ML-HSE06 gives melt-quenched amorphous 60Al2O3·13.9La2O3·26.1SiO2 (remark: a learned potential made the glass) a predicted gap with tail states of 5.4 eV.
ML-HSE06 predicts that amorphous Al59Si41 oxynitride with 33% N (remark: a learned potential made the glass) has a predicted gap with tail states of 4.3 eV.
ML-HSE06 gives melt-quenched amorphous As53Sb8S39 (remark: a learned potential made the glass) a predicted gap without tail states of 2.1 eV.
ML-HSE06 gives melt-quenched amorphous Ga18As44Se27S11 (remark: a learned potential made the glass) a predicted gap without tail states of 2.0 eV.
ML-r²SCAN predicts that melt-quenched amorphous 57.6GeO2·29.4MgO·9Al2O3·4La2O3 (remark: a learned potential made the glass) has a predicted gap with tail states of 3.7 eV.
ML-HSE06 predicts that amorphous Si23Te77 (remark: a learned potential made the glass) has a predicted gap without tail states of 1.6 eV.
ML-r2SCAN+D3 gives melt-quenched amorphous As15Sb29Te41Se15 (remark: a learned potential made the glass) a predicted gap without tail states of 1.1 eV.
ML-r2SCAN+D3 predicts that melt-quenched amorphous Te72Se28 (remark: a learned potential made the glass) has a predicted gap without tail states of 0.9 eV.
ML-r2SCAN+D3 predicts that melt-quenched amorphous Ga38Si29Te14Se19 (remark: a learned potential made the glass) has a predicted gap without tail states of 1.6 eV.
ML-HSE06 gives melt-quenched amorphous 71.3SiO2·17Ta2O5·11.7MgO (remark: a learned potential made the glass) a predicted gap with tail states of 5.0 eV.
ML-HSE06 gives amorphous Si47Al43Ta10 oxide (remark: a learned potential made the glass) a predicted gap with tail states of 5.3 eV.
ML-r2SCAN+D3 predicts that melt-quenched amorphous Ga2Ge13Si10Te75 (remark: a learned potential made the glass) has a predicted gap without tail states of 1.0 eV.
ML-HSE06 gives amorphous Ta56La25Al19 oxide (remark: a learned potential made the glass) a predicted gap with tail states of 5.0 eV.
ML-r2SCAN+D3 gives melt-quenched amorphous Mg16Ge31Sb16Te17Se20 (remark: a learned potential made the glass) a predicted gap without tail states of 1.4 eV.
ML-HSE06 predicts that melt-quenched amorphous Si0.47Al0.27La0.26O0.979N0.504 (remark: a learned potential made the glass) has a predicted gap with tail states of 4.2 eV.
ML-r2SCAN+D3 gives melt-quenched amorphous La23Ge13Se64 (remark: a learned potential made the glass) a predicted gap without tail states of 2.1 eV.
ML-HSE06 gives melt-quenched amorphous 93.6SiO2·6.4Y2O3 (remark: a learned potential made the glass) a predicted gap with tail states of 6.1 eV.
ML-r2SCAN+D3 gives melt-quenched amorphous Si12S88 (remark: a learned potential made the glass) a predicted gap without tail states of 2.6 eV.
ML-HSE06 predicts that melt-quenched amorphous Si10As51Se39 (remark: a learned potential made the glass) has a predicted gap without tail states of 2.1 eV.
ML-HSE06 gives melt-quenched amorphous 78SiO2·22TiO2 (remark: a learned potential made the glass) a predicted gap with tail states of 5.1 eV.
ML-r2SCAN+D3 gives melt-quenched amorphous Ge24Si8Sb22S46 (remark: a learned potential made the glass) a predicted gap without tail states of 1.5 eV.
ML-HSE06 gives amorphous As31S69 (remark: a learned potential made the glass) a predicted gap without tail states of 2.8 eV.
ML-r2SCAN+D3 gives melt-quenched amorphous Ge14Si8Se78 (remark: a learned potential made the glass) a predicted gap without tail states of 1.8 eV.
ML-r2SCAN+D3 predicts that amorphous As22S5Ge4Se59Te10 (remark: a learned potential made the glass) has a predicted gap without tail states of 1.5 eV.
ML-r2SCAN+D3 gives melt-quenched amorphous Ga10Ge47Se43 (remark: a learned potential made the glass) a predicted gap without tail states of 1.4 eV.
ML-r²SCAN predicts that melt-quenched amorphous La0.44Si0.4Y0.16O1.551N0.099 (remark: a learned potential made the glass) has a predicted gap with tail states of 3.9 eV.
ML-r2SCAN+D3 gives amorphous Sb41Ge10S49 (remark: a learned potential made the glass) a predicted gap without tail states of 1.5 eV.
ML-r2SCAN+D3 gives melt-quenched amorphous Ge11Sb13S76 (remark: a learned potential made the glass) a predicted gap without tail states of 1.9 eV.
ML-HSE06 gives melt-quenched amorphous Si0.65Y0.3Ti0.05O1.439N0.274 (remark: a learned potential made the glass) a predicted gap with tail states of 4.0 eV.
ML-r²SCAN gives melt-quenched amorphous Si0.69Mg0.31O1.087N0.402 (remark: a learned potential made the glass) a predicted gap with tail states of 3.5 eV.
ML-HSE06 predicts that melt-quenched amorphous Si0.61Ti0.33Sc0.06O1.457N0.342 (remark: a learned potential made the glass) has a predicted gap with tail states of 3.3 eV.
ML-r²SCAN gives melt-quenched amorphous Ga0.94Mg0.06O0.845N0.416 (remark: a learned potential made the glass) a predicted gap with tail states of 2.4 eV.